Surrogate-model predictions for real and hypothetical materials

the Mn$_2$Rh$_4$GaGe(10$\bar{1}$0) surface (R$\bar{3}$m) was studied in ML-DFT (r2SCAN), where its surface energy equals 2.06 J/m².
Within ML-DD-r2SCANH with spin-orbit coupling, CsRbZn3GeP4 (P1) is found to have a predicted band gap of 1.46 eV.
Within ML-r2SCAN+rVV10, Ca$_6$Mn$_3$Ge$_6$Pd$_4$ (P$\bar{3}$m1) is found to have a shear modulus of 37.7 GPa.
Within ML-r2SCAN with HSE06's shift, amorphous Hf$_{0.77}$Ti$_{0.15}$La$_{0.08}$O$_{1.96}$ (remark: a learned potential made the glass; this method failed a lab check) is found to have a predicted Tauc gap of 4.41 eV.
C6H7ClN2O3 (P21/c) was studied in ML-DFT (r2SCAN), where its mean electron mass equals 5.9 electron masses.
MnGa$_2$O$_2$S$_2$ (Cm) was studied in ML-r2SCAN and HSE06, where its static permittivity equals 9.0.
a-SiO$_2$/ScO_x/a-HfO$_2$ (10.9×10¹⁴ Sc atoms/cm² in the interlayer) was studied in ML-DFT (r2SCAN) (remark: a learned potential made the glass; this method failed a lab check; the HfO2 is largely crystalline), where its threshold shift equals -0.118 V.
BaNiGa2 (Cmcm) was studied in ML-DFT (LDA), where its shear modulus equals 30.0 GPa.
C$_{14}$H$_{17}$N$_3$S$_4$ (P$\bar{1}$) was studied in ML-r2SCAN+rVV10, where its mean electron mass equals 4.9 electron masses.
Si(111) covered by AuCu, with Se segregated at the interface was studied in ML-r2SCAN with HSE06 band edges (remark: this method failed a lab check), where its electron barrier equals 0.49 eV.
Within ML-r2SCAN+rVV10 with HSE06 band edges, the F$\bar{4}$3m AlSb(110)/F$\bar{4}$3m AlAs(110) heterojunction is found to have a valence offset (film less substrate) of 0.60 eV.
Te on the Se site (Te$_\text{Se}$) in Cd$_4$TeSe$_3$ (R3m) (in the growth limit that most favours this defect) was studied in ML-r2SCAN+rVV10 with HSE06 band edges (remark: further charges may be stable), where its formation energy with Fermi level in mid gap equals -0.05 eV.
Within ML-DFT (r2SCAN), NaTaNb$_{12}$O$_{33}$ (Pmmm) is found to have a static permittivity of 59.8.
the V$_5$CdSb$_3$O$_{21}$(0001) surface (P3) was studied in ML-DFT (r2SCAN), where its ionization potential equals 8.88 eV.
the manganese monosilicide(130) surface (P2$_1$/c) was studied in ML-DFT-PBEsol, where its surface energy equals 2.49 J/m².
Within ML-DFT (r2SCAN), HfSiO$_4$ covered by W$_3$Cd, interfacial oxygen 7 nm⁻² (remark: a learned potential made the glass; this method failed a lab check) is found to have an effective work function of 4.75 eV.